Pm-3m LaCd(111) on Cmcm InVO4(011) by ML-r²SCAN+rVV10 (remark: this method failed a lab check) -> work of separation 2.6 J/m²
WS$_2$(0001) [P6$_3$/mmc] grown on Cu$_2$CdGeS$_4$(010) [Pmn2$_1$] by ML-r²SCAN+rVV10 (remark: this method failed a lab check) -> work of separation 0.3 J/m²
YSi$_2$(001) [I4$_1$/amd] grown on NbIr$_3$(111) [Pm-3m] by ML-r²SCAN+rVV10 (remark: this method failed a lab check) -> work of separation 4.7 J/m²
Ni$_3$Sn$_4$(100) [C2/m] grown on Au(111) [Fm-3m] by ML-r²SCAN+rVV10 (remark: this method failed a lab check) -> work of separation 2.4 J/m²
CaSO$_4$(100) [Cmcm] grown on AlAs(111)A [F-43m], fit 2 by ML-r²SCAN+rVV10 (remark: this method failed a lab check) -> work of separation 0.6 J/m²
LaN(100) [Fm-3m] grown on ZnS(110) [F-43m] by ML-r²SCAN+rVV10 (remark: this method failed a lab check) -> work of separation 0.9 J/m²
HfO$_2$(10-1) [P2$_1$/c] grown on Sr$_3$P$_2$O$_8$(01-12) [R-3m], fit 2 by ML-r²SCAN+rVV10 (remark: this method failed a lab check) -> work of separation 1.4 J/m²
Re(10-10) [P6$_3$/mmc] grown on MgB$_7$(001) [Imma] by ML-r²SCAN+rVV10 (remark: this method failed a lab check) -> work of separation 3.9 J/m²
Nb$_4$N$_5$(001) [I4/m] grown on CdBr$_2$(0001) [P6$_3$mc] [4H polytype] by ML-r²SCAN+rVV10 (remark: this method failed a lab check) -> work of separation 0.5 J/m²
Pnma GdGaO3(001) on R-3m NaYS2(10-14), fit 3 by ML-r²SCAN+rVV10 (remark: this method failed a lab check) -> work of separation 1.0 J/m²
Ag(110) [Fm-3m] grown on Cu$_2$O(110) [Pn-3m] by ML-r²SCAN+rVV10 (remark: this method failed a lab check) -> work of separation 1.7 J/m²
GeTe(11-20) [R3m] grown on KLaTe$_2$(0001) [R-3m] by ML-r²SCAN+rVV10 (remark: this method failed a lab check) -> work of separation 0.2 J/m²
NbTe$_4$(110) [P4/mcc] grown on InAs(111)A [F-43m] by ML-r²SCAN+rVV10 (remark: this method failed a lab check) -> work of separation 0.6 J/m²
TiSi$_2$(010) [Cmcm] grown on V$_3$Sb(100) [Pm-3n] by ML-r²SCAN+rVV10 (remark: this method failed a lab check) -> work of separation 4.0 J/m²
ZrO$_2$(001) [P4$_2$/nmc] grown on AuSn(0001) [P6$_3$/mmc] by ML-r²SCAN+rVV10 (remark: this method failed a lab check) -> work of separation 0.7 J/m²
Sr$_3$GeO(010) [Pnma] grown on CoSi$_2$(110) [Fm-3m], fit 2 by ML-r²SCAN+rVV10 (remark: this method failed a lab check) -> work of separation 1.7 J/m²
Nb$_5$Si$_3$(101) [I4/mcm] grown on Mg$_2$SiO$_4$(100) [Pnma] by ML-r²SCAN+rVV10 (remark: this method failed a lab check) -> work of separation 1.6 J/m²
Co$_2$MnSn(100) [Fm-3m] grown on HfH$_2$(101) [I4/mmm] by ML-r²SCAN+rVV10 (remark: this method failed a lab check) -> work of separation 4.1 J/m²
Si$_3$Ge(110) [P-4m2] [diamond structure (100)] grown on BiGaO$_3$(001) [Pcca] by ML-r²SCAN+rVV10 (remark: this method failed a lab check) -> work of separation 1.7 J/m²
Pm-3m TmMg(100) on Pnma Sr2Si(010), fit 3 by ML-r²SCAN+rVV10 (remark: this method failed a lab check) -> work of separation 1.4 J/m²
Fm-3m YP(100) on P63/mmc C(0001) by ML-r²SCAN+rVV10 (remark: this method failed a lab check) -> work of separation 0.4 J/m²
FeCo(110) [Pm-3m] grown on ZnO(10-10) [P6$_3$mc] by ML-r²SCAN+rVV10 (remark: this method failed a lab check) -> work of separation 2.0 J/m²
Ba$_2$ZnAs$_2$(010) [Ibam] grown on SrTl(100) [Pm-3m] by ML-r²SCAN+rVV10 (remark: this method failed a lab check) -> work of separation 0.9 J/m²
P63/mmc Mg(0001) on C2/m Nb6C5(021) by ML-r²SCAN+rVV10 (remark: this method failed a lab check) -> work of separation 2.2 J/m²